Note: every value here is a machine-learned estimate of the named method's result; none was calculated or measured. Some random noise has been added.

For reference, the surrogate r²SCAN separation energy per unit area (after relaxation, impurity kept on the side that minimizes the energy) for a film of Nb(110) on Zr-terminated CaZrO3(010) (orthorhombic perovskite type) with S at 1.00 monolayer coverage at the interface (remark: not checked against measurements) is 0.39 J m-2.
If surrogate r²SCAN is used for the Mg(0001)/YOF(0001) (rhombohedral oxyfluoride type) interface with 3.5e14 S atoms per square centimetre (remark: not checked against measurements), the resulting work of separation is about 0.4 J m-2.
According to surrogate r²SCAN+rVV10, the relaxed work of separation (cost per unit area of detaching the film, with the impurity on the more favourable face) for a film of Nb(110) on HfO2(210) (polar orthorhombic hafnia structure) with C at 7.9 atoms per nm² at the interface (remark: this method failed a lab check: a work of adhesion's change between two substrates) equals 1.29 J m-2.
In the case of Mo(110) on BaO-terminated BaTiO3(001) (cubic perovskite type) with a sheet density of 7.9e14 Mg atoms per cm² trapped beneath the film (remark: not checked against measurements), the relaxed interfacial work of separation from surrogate r²SCAN is about 0.6 J m-2.
For the Cr(110)/NaF(001) (rock salt type) stack with F at an areal density of 12.8 nm^-2 between the layers (remark: not checked against measurements), surrogate r²SCAN gives the relaxed film-substrate work of separation as 0.1 J m-2.
Here the relaxed adhesion energy (work per area to split the interface, minimized over which surface keeps the impurity) for a layer of Ag(111) on a substrate of W2C(101) (ζ-Fe2N type) with 9.4 atoms of O per square nanometre sandwiched between them (remark: not checked against measurements) is given by surrogate r²SCAN as 0.6 J m-2.
Within surrogate r²SCAN+rVV10, the work of adhesion (energy per area to part the interface into relaxed surfaces, leaving the impurity where the energy is lower) for the interface between Ni(001) and SrO(001) (rock salt type) containing S at 1/4 monolayer coverage (remark: this method failed a lab check: a work of adhesion's change between two substrates) comes to 0.64 J m-2.
The table lists the surrogate r²SCAN relaxed adhesion energy (work per area to split the interface, minimized over which surface keeps the impurity) for Tl(0001) bonded to MoSi2(001) (molybdenum disilicide type) with 2.9e14 H atoms per square centimetre in between (remark: not checked against measurements) as about 0.9 J m-2.
With exchange and correlation described by surrogate r²SCAN+rVV10, the relaxed separation energy per unit area for Ag(001) in contact with HfC(001) (rock salt type) across an interface containing S at a coverage of 1/2 ML (remark: this method has passed no lab check, and failed one on pairs that react) is 0.9 J m-2.
The entry for the Au(001)/MoO2(010) (tugarinovite type) interface with a sheet density of 1.1e15 C atoms per cm² (remark: this method has passed no lab check, and failed one on pairs that react) records the surrogate r²SCAN+rVV10 relaxed separation work as about 0.57 J m-2.
For the Au(111)/Re-terminated ReB2(0001) (rhenium diboride type) stack with 7.9 N atoms per square nanometre between the layers (remark: this method has passed no lab check, and failed one on pairs that react), we find the surrogate r²SCAN+rVV10 relaxed film-substrate work of separation to be about 1.2 J m-2.
Modelling the interface between Y(0001) and Ta2C(01-11) (anti-CdI2 type) containing an amount of H equivalent to 1.50 ML (remark: not checked against measurements) with surrogate r²SCAN, one finds that the work of separation (relaxed separated slabs minus the joined interface, per unit area, with the impurity on its preferred side) is 2.0 J m-2.
The surrogate r²SCAN result for the relaxed work of adhesion of an overlayer of Os(0001) on PdCoO2(01-12) (delafossite type) with H at a dose of 5.8e14 cm^-2 at the buried interface (remark: not checked against measurements) is about 1.37 J m-2.
Within surrogate r²SCAN, the relaxed work of separation (impurity left on the energetically preferred surface) for a layer of Ru(0001) on a substrate of C-terminated W2C(110) (ζ-Fe2N type) with N at a coverage of 1/4 ML sandwiched between them (remark: not checked against measurements) comes to 2.5 J m-2.
As for Re(0001) in contact with YVO4(100) (zircon type) across an interface containing 4.5 atoms of B per square nanometre (remark: not checked against measurements), the relaxed work of separation (cost per unit area of detaching the film, with the impurity on the more favourable face) with surrogate r²SCAN comes out at 0.95 J m-2.
